Within ML-r²SCAN, monoclinic Mg4Pd2Ni3 in C2/m (remark: probably metallic, and in good metals electrons carry most of the heat) is found to have an amorphous limit of the lattice thermal conductivity of 0.96 W/(m K). tetragonal Sr2Ni2Sn in P4/mbm was studied in ML-r²SCAN (remark: probably metallic, and in good metals electrons carry most of the heat), where its amorphous limit of the lattice thermal conductivity equals 0.536 W/(m K). ScAgAs2 in P4/nmm was studied in ML-r2SCAN+rVV10 (remark: probably metallic, and in good metals electrons carry most of the heat), where its amorphous limit of the lattice thermal conductivity equals 0.742 W/(m K). cubic La3Rh4Ga4 in I-43m was studied in ML-r²SCAN (remark: probably metallic, and in good metals electrons carry most of the heat), where its amorphous limit of the lattice thermal conductivity equals 0.632 W/(m K).